ML estimates for possibly hypothetical materials (not first-principles results):

Calculations on a sulfur-on-sodium antisite defect (S_{Na}) in IrRh₃Na₄S₈ (R3̄m, rhombohedral) (under the most favorable growth conditions for the defect) with ML-r2SCAN+rVV10 with HSE06 band edges (remark: further charges may be stable) yield a formation energy with Fermi level in mid gap of 1.73 eV.
Calculations on interstitial hydrogen (Hᵢ) in BiYO₃ (R3c, rhombohedral) with an ML model of the study of a defect (r2SCAN, against HSE06's band edges) (remark: further charges may be stable) yield a defect's formation energy in mid-gap, under the growth that favours it of 0.70 eV.
Calculations on a substitutional arsenic impurity at the oxygen site (As_{O}) in lead nickel vanadate (I4₁cd, tetragonal) (under the most favorable growth conditions for the defect) with ML-r2SCAN with HSE06 band edges (remark: further charges may be stable) yield a formation energy with Fermi level in mid gap of 4.06 eV.
Calculations on Sn on Ag's site in Mg2BeAg6SnGe2Te12 (P1) (in the growth that favours it most) with ML-r2SCAN+rVV10 with HSE06 band edges (remark: further charges may be stable) yield a formation energy with Fermi level in mid gap of 1.12 eV.
Calculations on a substitutional chromium impurity at the arsenic site (Cr_{As}) in Cu₄NaAsS₄ (P2₁, monoclinic) (under the most favorable growth conditions for the defect) with ML-r2SCAN with HSE06 band edges (remark: further charges may be stable) yield a formation energy with Fermi level in mid gap of 1.68 eV.
With ML-r2SCAN with HSE06 band edges, we obtain for O vacancy in Ca2Fe2O5 (Ima2) (in the growth that favours it most) (remark: further charges may be stable) a formation energy with Fermi level in mid gap of 0.68 eV.
Calculations on In on Cd's site in Ag4CdSi2S7 (Cc) (in the growth that favours it most) with ML-r2SCAN with HSE06 band edges (remark: further charges may be stable) yield a formation energy with Fermi level in mid gap of 0.45 eV.
Calculations on interstitial gold (Auᵢ) in scandia (C2/m, monoclinic) with an ML model of the study of a defect (r2SCAN, against HSE06's band edges) (remark: further charges may be stable) yield a defect's formation energy in mid-gap, under the growth that favours it of 5.50 eV.
Calculations on interstitial aluminum (Alᵢ) in Sn₂Ag₃Ge₃P₆ (I4̄3m, cubic) with an ML model of the study of a defect (r2SCAN, against HSE06's band edges) (remark: further charges may be stable) yield a defect's formation energy in mid-gap, under the growth that favours it of 3.56 eV.
With an ML model of the study of a defect (r2SCAN, against HSE06's band edges), we obtain for Ni on Ga's site in CuGaSeS (I212121) (remark: further charges may be stable) a defect's formation energy in mid-gap, under the growth that favours it of 0.18 eV.
Calculations on interstitial P in Al7BN8 (Cm) with an ML model of the study of a defect (r2SCAN, against HSE06's band edges) (remark: further charges may be stable) yield a defect's formation energy in mid-gap, under the growth that favours it of 4.26 eV.
With ML-r2SCAN+rVV10 with HSE06 band edges, we obtain for Y vacancy in Y2ZnSe4 (P63mc) (in the growth that favours it most) (remark: further charges may be stable) a formation energy with Fermi level in mid gap of 2.21 eV.
Calculations on an arsenic-on-aluminum antisite defect (As_{Al}) in Al₄Li₃AsS₆ (R3, rhombohedral) (under the most favorable growth conditions for the defect) with ML-r2SCAN+rVV10 with HSE06 band edges (remark: further charges may be stable) yield a formation energy with Fermi level in mid gap of 1.74 eV.
Calculations on interstitial hydrogen (Hᵢ) in In₄Sc₂O₉ (P3̄c1, trigonal) with an ML model of the study of a defect (r2SCAN, against HSE06's band edges) (remark: further charges may be stable) yield a defect's formation energy in mid-gap, under the growth that favours it of 0.16 eV.
Calculations on a substitutional cobalt impurity at the aluminum site (Co_{Al}) in Al₂Ag₂TeSe₃ (C2, monoclinic) (under the most favorable growth conditions for the defect) with ML-r2SCAN+rVV10 with HSE06 band edges (remark: further charges may be stable) yield a formation energy with Fermi level in mid gap of 0.62 eV.
With ML-r2SCAN+rVV10 with HSE06 band edges, we obtain for substitutional fluorine (F_{Te}) in tellurium (P3₁21, trigonal) (under the most favorable growth conditions for the defect) (remark: further charges may be stable) a formation energy with Fermi level in mid gap of 1.10 eV.